Estimated by a model fitted to DFT

At the ML-estimated hybrid DFT (HSE06) level, V_Si-Lu_Zr in zirconium(IV) silicate (ZrSiO₄) (I4₁/amd) shows a binding energy of the complex for Lu_Zr⁻¹ + V_Si⁻¹ → (Lu_Zr–V_Si)⁻² (isolated defects minus complex) of 0.01 eV.
According to surrogate hybrid DFT (HSE06), Oᵢ-N_Si in β-trisilicon tetranitride (P6₃/m) (remark: shallow levels aren't counted) has an E(+1/0) - E_VBM of 1.02 eV.
At the ML-hybrid DFT (HSE06) level, Zn_Zr-Nb_Zr in monoclinic zirconium(IV) oxide (remark: shallow levels aren't counted) shows an E(+1/0) - E_VBM of 0.99 eV.
According to ML-predicted hybrid DFT (HSE06), Mn on Al's site next to interstitial H in wurtzite AlN (P63mc) (remark: shallow levels aren't counted) has an E(0/-2) - E_VBM of 4.08 eV.
At the surrogate hybrid DFT (HSE06) level, Ge_Sn-Ca_Sn in rutile tin(IV) oxide (P4₂/mnm) (remark: shallow levels aren't counted) shows an E_CBM - E(0/-1) of 1.87 eV.
According to ML-hybrid DFT (HSE06), Sb on La's site next to interstitial O in hexagonal La2O3 (P-3m1) has a binding energy of the complex for Sb_La⁻² + Oᵢ⁻² → (Sb_La–Oᵢ)⁻⁴ (isolated defects minus complex) of 0.11 eV.
At the ML-estimated hybrid DFT (HSE06) level, Si_Hf-Ag_Zr in hafnium zirconate (HfZrO₄) (Pc) (atomically ordered alloy) shows a binding energy of the complex for Ag_Zr⁰ + Si_Hf⁺¹ → (Ag_Zr–Si_Hf)⁺¹ (isolated defects minus complex) of 0.85 eV.
According to ML-hybrid DFT (HSE06), Ni_Ti-Mn_Ti in rutile titanium(IV) oxide (remark: shallow levels aren't counted) has an E(0/-1) - E_VBM of 0.97 eV.